# ML estimates for known or invented materials (not simulated directly)

| formula | symmetry | system | theory | remark | (0/-) acceptor level above the valence band [eV] |
|---|---|---|---|---|---|
| tetragonal Mg3BN3 | P4/mmm | Tl_Mg | ML-r²SCAN with HSE06 band edges | further charges may be stable | 0.78 |
| Na3PO4 | Pmn21 | Na vacancy | ML-r²SCAN with HSE06 band edges | further charges may be stable | 1.77 |
| tetragonal BaSe3 | P-42_1m | Cl_Se | ML-DD-RSH-CAM | further charges may be stable | 1.16 |
| rhombohedral WIn6O12 | R-3 | Sn_In | ML-DD-RSH-CAM | further charges may be stable | 4.78 |
| orthorhombic Ca2SiO4 | Pnma | Ge_Si | ML-HSE06 | further charges may be stable | 5.46 |
| GeS | R3m | Ge vacancy | ML-HSE06 | further charges may be stable | 0.02 |
| monoclinic ScBaKSi2O7 | P2_1/c | Va_K | ML-r²SCAN with HSE06 band edges | further charges may be stable | 1.31 |
| tetragonal Zn2CdMgSe4 | I-42m | Fe_Zn | ML-r²SCAN+rVV10 with HSE06 band edges | further charges may be stable | 2.64 |
| tetragonal CdSb2O6 | P4_2/mnm | Al_Cd | ML-r²SCAN with HSE06 band edges | further charges may be stable | 2.89 |
| cubic Al2Mg3Si3O12 | Ia-3d | Cr_Mg | ML-DD-RSH-CAM | further charges may be stable | 7.89 |
| MgTe | F-43m | Pd on Mg's site | ML-r²SCAN+rVV10 with HSE06 band edges | further charges may be stable | 1.56 |
| monoclinic BeAg2SiSe4 | Pc | O_Se | ML-r²SCAN with HSE06 band edges | further charges may be stable | 2.14 |
| rhombohedral Nb4SnBa6O18 | R-3m | N_i | ML-HSE06 | further charges may be stable | 2.51 |
| monoclinic In2Ca3As4 | C2/c | Ca_In | ML-HSE06 | further charges may be stable | 0.00 |
| rhombohedral PbSr3O4 | R3m | Va_Pb | ML-r²SCAN with HSE06 band edges | further charges may be stable | 0.57 |
| orthorhombic Mg2SiS4 | Pnma | Zr_Mg | ML-r²SCAN with HSE06 band edges | further charges may be stable | 3.78 |
| cubic AlP | F-43m | Mg_Al | ML-DD-RSH-CAM | further charges may be stable | 0.32 |
| orthorhombic MgB2C2 | Cmce | Li_Mg | ML-r²SCAN with HSE06 band edges | further charges may be stable | 0.04 |
| rhombohedral AlNaRb2H6 | R-3m | Al_i | ML-DD-RSH-CAM | further charges may be stable | 4.40 |
| rhombohedral Ga4CdAs4S | R3m | Li_Cd | ML-r²SCAN with HSE06 band edges | further charges may be stable | 0.04 |
| rhombohedral AlZnSbTe | R3m | Co_Al | ML-HSE06 | further charges may be stable | 0.13 |
| HgIn2TeSe3 | P1 | Hg vacancy | ML-DD-RSH-CAM | further charges may be stable | 0.55 |
| triclinic SnBiAgS3 | P-1 | As_S | ML-r²SCAN with HSE06 band edges | further charges may be stable | 0.12 |
| rhombohedral GeTe | R3m | Ga_Ge | ML-r²SCAN+rVV10 with HSE06 band edges | further charges may be stable | 0.05 |